Machine-learning estimates, not calculations

| Compound | Method | Work of separation [J/m²] |
|---|---|---|
| cubic Nb (110)/orthorhombic Ru2Si (001) junction | estimated r2SCAN+rVV10 | 4.92 |
| hexagonal Co (10-11)/cubic LaCd (100) junction | estimated r2SCAN+rVV10 | 3.26 |
| P4/mbm V3B2(201) on I4/mmm Pt2Si(101) | estimated r2SCAN+rVV10 | 3.57 |
| P63/mmc Nb2GaC(0001) on Fm-3m NiSi2(111) | estimated r2SCAN+rVV10 | 3.93 |